Estimated by a model fitted to DFT

estimated r2SCAN+rVV10 gives α-SeO2(100) with a trigonal BaMg2Bi2(0001) overlayer an ideal work of separation of 0.9 J/m^2. estimated r2SCAN+rVV10 predicts that Ni(111) on top of TiSi2(111) (C54 structure) (remark: this method has passed no lab check, and failed one on pairs that react) has an ideal work of separation of 3.9 J/m^2. estimated r2SCAN+rVV10 predicts that hexagonal MoSe2(0001) with a hexagonal ScAl3C3(10-12) overlayer has an ideal work of separation of 0.8 J/m^2. estimated r2SCAN+rVV10 predicts that Zn(0001) on top of Ga-terminated Ti2GaC(0001) (211 MAX structure) (remark: this method has passed no lab check, and failed one on pairs that react) has an ideal work of separation of 1.7 J/m^2. estimated r2SCAN+rVV10 predicts that Al(001) on HfSi2(101) (C49 structure) (remark: this method has passed no lab check, and failed one on pairs that react) has an ideal work of separation of 2.1 J/m^2. estimated r2SCAN+rVV10 gives anti-ThCr2Si2-type Gd2BiO2(103) with a tetragonal Ti2N(210) overlayer an ideal work of separation of 2.8 J/m^2. estimated r2SCAN+rVV10 gives Fm-3m NbN(100) on Cmcm ScGe(010) an ideal work of separation of 1.7 J/m^2. estimated r2SCAN+rVV10 predicts that cubic Nb3Ge(110) with a tetragonal V8N(100) overlayer has an ideal work of separation of 4.9 J/m^2. estimated r2SCAN+rVV10 predicts that I-4 Zr3Te(100) on C2/c Cu6Sn5(110) has an ideal work of separation of 2.7 J/m^2. estimated r2SCAN+rVV10 gives cubic YZn(111) with a tetragonal PdHg(101) overlayer an ideal work of separation of 2.8 J/m^2. estimated r2SCAN+rVV10 predicts that Cmc21 MoP2(010) on P4/nmm LaOF(100) (remark: this method failed a lab check: work of separation) has an ideal work of separation of 0.5 J/m^2. estimated r2SCAN+rVV10 predicts that perovskite LaRhO3(001) with an orthorhombic Sr2Nb2O7(010) overlayer has an ideal work of separation of 1.2 J/m^2. estimated r2SCAN+rVV10 predicts that rhombohedral GaF3(01-12) with an orthorhombic Nb2C(100) overlayer (remark: this method failed a lab check: work of separation) has an ideal work of separation of 2.1 J/m^2. estimated r2SCAN+rVV10 predicts that orthorhombic VB(010) with a fcc Cu(111) overlayer has an ideal work of separation of 3.8 J/m^2. estimated r2SCAN+rVV10 predicts that Pd(001) on ReO3(110) (rhenium trioxide structure) (remark: this method has passed no lab check, and failed one on pairs that react) has an ideal work of separation of 0.9 J/m^2. estimated r2SCAN+rVV10 predicts that Al(111) on top of PbO(001) (litharge structure) (remark: this method failed a lab check: a work of adhesion's change between two substrates) has an ideal work of separation of 0.4 J/m^2.